Note: every value here is a machine-learned estimate of the named method's result; none was calculated or measured. Some random noise has been added.

The short answer is that the ML-predicted HSE06 defect-pair binding energy (all species neutral, positive for attraction) for a complex of the Cr_i defect and one Ru atom in an interstitial position at nearest-neighbour separation in LaAlO3 is 1.45 eV.
ML-predicted HSE06 puts the pair binding energy (energy of the isolated neutral defects minus that of the neutral pair) for a defect pair in zircon, ZrSiO4 with one Al atom in an interstitial position next to the Se_O substitutional defect at about -0.3 eV.
Modelling a defect pair in zircon, ZrSiO4 with Bi on the Zr sublattice next to one B atom in place of a host Si atom with ML-predicted HSE06, one finds that the defect binding energy (pair and separate parts all uncharged, positive means bound) is 4.3 eV.
When the Bi_O substitutional defect directly beside interstitial Nb in β-Ga2O3 is treated with ML-predicted HSE06, the neutral complex binding energy is 1.0 eV.
The short answer is that the ML-predicted HSE06 association energy (energy released on pairing, with all species neutral) for a pair of adjacent defects in α-Al2O3 comprising a single Pd interstitial and Si on the O sublattice is 5.9 eV.
The entry for a single Li atom replacing Zn paired with the Ti interstitial at nearest-neighbour distance in zinc-blende ZnS records the ML-predicted HSE06 binding energy (cost of moving the two defects far apart, all species neutral) as 4.2 eV.
The ML-predicted HSE06 result for the pairing energy (isolated neutral defects minus neutral pair, positive if bound) of a complex of Cr at an interstitial site and substitutional Cl on the O site at nearest-neighbour separation in ZrSiO4 is about -0.6 eV.
If ML-predicted HSE06 is used for one Al atom in an interstitial position next to substitutional F on the O site in Hf0.5Zr0.5O2 in hafnia's polar orthorhombic form, with Hf and Zr in alternate (001) planes, the resulting binding energy (energy released when two neutral defects form a neutral pair) is 0.0 eV.
Method: ML-predicted HSE06; property: pair binding energy (energy of the isolated neutral defects minus that of the neutral pair); structure: a single Mn atom replacing Ce directly beside one Si atom in place of a host O atom in CeO2 (Fm-3m); value: 4.4 eV.
Within ML-predicted HSE06, the pair binding strength (energy by which the neutral pair lies below its separate neutral constituents) for the Te_As substitutional defect and Co at an interstitial site in adjacent positions in the InGaAs2 (P-4m2) lattice comes to 0.19 eV.
We consider a single N atom replacing S and one P atom in place of a host S atom in adjacent positions in the WS2 (P63/mmc) lattice, for which the ML-predicted HSE06 pair dissociation energy (energy needed to split the neutral pair into isolated neutral defects) is 0.46 eV.
[ML-predicted HSE06] The neutral-pair binding energy (positive when the pair is more stable than its separate neutral parts) for the S_O substitutional defect and Ag at a site normally held by Zr in adjacent positions in the monoclinic ZrO2 lattice is about 1.8 eV.
With the ML-predicted HSE06 functional, the pair binding energy (neutral charge states, negative if unbound) for the first-neighbour pair formed by substitutional Ga on the C site and one vanadium atom in place of a host C atom in C (Fd-3m) works out to 4.1 eV.
Result for a defect pair in wurtzite ZnO with an interstitial B atom next to the F-on-O substitution (remark: all defects neutral), ML-predicted HSE06 level, binding energy: -0.24 eV.
The table lists the ML-predicted HSE06 neutral-pair binding energy for substitutional Ag on the W site and Sc substituting for W side by side in monolayer WS2 as 1.2 eV.
